Predictions of a model fitted to DFT for possibly hypothetical materials:

1. yttrium copper silicide (Y3Cu4Si4) in Pmmn: ML-DFT (r2SCAN) ferromagnetic stabilization energy relative to the lowest competing magnetic order 1 meV per magnetic atom
2. NbSe8V2 in Cmce: ML-r²SCAN+rVV10 Debye temperature from the first moment of the phonon density of states 337 K